Neural-network predictions for real and hypothetical materials (not simulated directly)

BeGe2Sb2 (space group C2/m) by ML-DFT-PBEsol -> bulk resistivity at room temperature 31 μΩ cm
glassy 29.2Li2O·44.4WO3·9.7Al2O3·16.7SnO2 by ML-r2SCAN+rVV10 (remark: a learned potential made the glass) -> density 5.1 g cm⁻³
Ru13Pt2 (space group P-1), (001) surface by ML-DFT-r2SCAN -> E_vac − EF 5.0 eV
Ni2GaAlS5 (space group R3m) by ML-DFT-HSE06 -> predicted energy gap 1.9 eV
Ti2Eu4V4O11 (space group C2/m) by ML-r2SCAN+U -> bulk modulus B0 154 GPa
amorphous Se84Sr16 oxynitride with 92% N by ML-DFT-r2SCAN (remark: a learned potential made the glass) -> static dielectric constant ε0 9
(100) CsKS3 surface (space group Cmc21) by ML-r2SCAN+rVV10 -> surface energy 0.3 J/m²
CsRu6Al4As2 (space group P4/mmm) by ML-DFT-r2SCAN -> shear modulus 49 GPa
Pt6ZnIn (space group Fm-3m) by ML-DFT-PBEsol -> bulk resistivity at room temperature 22 μΩ cm
(311) Tl2BiAuCl6 surface (space group Fm-3m) by ML-DFT-r2SCAN -> valence band maximum below the vacuum level 6.0 eV
LiZn2InTe4 (space group P1) by ML-DFT-r2SCAN -> predicted energy gap 1.8 eV
amorphous Hf0.8Zr0.2O2 on 4H-SiC by ML-r2SCAN with hybrid band edges (remark: a learned potential made the glass; this method failed a lab check) -> conduction-edge offset (barrier for electrons) 0.8 eV